Learned estimates of DFT results for materials that may not exist (not first-principles results)

With ML-r2SCAN with HSE06 band edges, we obtain for Rh₃Se₈ deposited on 6H-SiC(000-1) (remark: this method failed a lab check) an electron barrier of 1.54 eV.
With ML-r2SCAN with HSE06 band edges, we obtain for Ta5Sb4 on GaN(000-1) (remark: this method failed a lab check) an electron barrier of 0.86 eV.
With ML-r2SCAN with HSE06 band edges, we obtain for V₂B₃ deposited on c-BN(110) (remark: this method failed a lab check) an electron barrier of 3.11 eV.
Calculations on BaGe deposited on 3C-SiC(001) with ML-r2SCAN with HSE06 band edges (remark: this method failed a lab check) yield an electron barrier of 0.45 eV.
With ML-r2SCAN with HSE06 band edges, we obtain for RuGa deposited on ZnO(10-10) (remark: this method failed a lab check) an electron barrier of -0.02 eV.
Calculations on RhBi₂ deposited on 4H-SiC(000-1) with ML-r2SCAN with HSE06 band edges (remark: this method failed a lab check) yield an electron barrier of 1.30 eV.
With ML-r2SCAN with HSE06 band edges, we obtain for NbPd₃ deposited on β-Ga₂O₃(001) (remark: this method failed a lab check) an electron barrier of 0.38 eV.
With ML-r2SCAN with HSE06 band edges, we obtain for YB₂ deposited on CdSe(000-1) (remark: this method failed a lab check) an electron barrier of -0.07 eV.
Calculations on NbAu₂ deposited on AlN(0001) with ML-r2SCAN with HSE06 band edges (remark: this method failed a lab check) yield an electron barrier of 2.49 eV.
With ML-r2SCAN with HSE06 band edges, we obtain for WB deposited on 3C-SiC(110) (remark: this method failed a lab check) an electron barrier of 0.69 eV.
Calculations on YGa₆ deposited on Si(001), with interfacial Zn with ML-r2SCAN with HSE06 band edges (remark: this method failed a lab check) yield an electron barrier of 0.25 eV.
Calculations on LaNi3 on GaN(10-10) with ML-r2SCAN with HSE06 band edges (remark: this method failed a lab check) yield an electron barrier of 1.09 eV.
Calculations on Ru₂Si deposited on AlN(10-10) with ML-r2SCAN with HSE06 band edges (remark: this method failed a lab check) yield an electron barrier of 2.74 eV.
With ML-r2SCAN with HSE06 band edges, we obtain for NiSi deposited on Ge(001) (remark: this method failed a lab check) an electron barrier of 0.58 eV.
Calculations on SrSi deposited on GaP(110) with ML-r2SCAN with HSE06 band edges (remark: this method failed a lab check) yield an electron barrier of 1.12 eV.
With ML-r2SCAN with HSE06 band edges, we obtain for RhO₂ deposited on AlGaN₂(0001) (remark: this method failed a lab check) an electron barrier of 1.84 eV.
With ML-r2SCAN with HSE06 band edges, we obtain for BeCu on InGaAs2(110) (remark: this method failed a lab check) an electron barrier of -0.15 eV.
Calculations on ZrIr2 on AlN(000-1) with ML-r2SCAN with HSE06 band edges (remark: this method failed a lab check) yield an electron barrier of 1.74 eV.
With ML-r2SCAN with HSE06 band edges, we obtain for TiCu₂Al deposited on ZnO(10-10) (remark: this method failed a lab check) an electron barrier of -0.23 eV.
With ML-r2SCAN with HSE06 band edges, we obtain for YAg deposited on GaN(0001) (remark: this method failed a lab check) an electron barrier of 0.98 eV.
Calculations on Zr₂Si deposited on AlGaN₂(000-1) with ML-r2SCAN with HSE06 band edges (remark: this method failed a lab check) yield an electron barrier of 1.62 eV.
With ML-r2SCAN with HSE06 band edges, we obtain for TiAl₃ deposited on InAlAs₂(001) (remark: this method failed a lab check) an electron barrier of 0.39 eV.
Calculations on AuCu on AlGaN2(000-1) with ML-r2SCAN with HSE06 band edges (remark: this method failed a lab check) yield an electron barrier of 3.12 eV.
With ML-r2SCAN with HSE06 band edges, we obtain for K on AlGaN2(000-1) (remark: this method failed a lab check) an electron barrier of 3.31 eV.
With ML-r2SCAN with HSE06 band edges, we obtain for ScB₂ deposited on α-Ga₂O₃(11-20) (remark: this method failed a lab check) an electron barrier of 0.31 eV.
Calculations on ZrNi2Ga on ZnS(110) with ML-r2SCAN with HSE06 band edges (remark: this method failed a lab check) yield an electron barrier of 1.23 eV.
Calculations on Pt₃Ga deposited on BAs(001) with ML-r2SCAN with HSE06 band edges (remark: this method failed a lab check) yield an electron barrier of 1.39 eV.
Calculations on Zr₂Ga deposited on Cd₂SeTe(110) with ML-r2SCAN with HSE06 band edges (remark: this method failed a lab check) yield an electron barrier of -0.35 eV.
With ML-r2SCAN with HSE06 band edges, we obtain for YPt₂ deposited on β-Ga₂O₃(001) (remark: this method failed a lab check) an electron barrier of 0.11 eV.
With ML-r2SCAN with HSE06 band edges, we obtain for YB2 on F-terminated diamond(001) (remark: this method failed a lab check) an electron barrier of 0.78 eV.
With ML-r2SCAN with HSE06 band edges, we obtain for HfGe deposited on 3C-SiC(001) (remark: this method failed a lab check) an electron barrier of 0.35 eV.
Calculations on Ta3Sn on ZnO(0001) with ML-r2SCAN with HSE06 band edges (remark: this method failed a lab check) yield an electron barrier of -0.69 eV.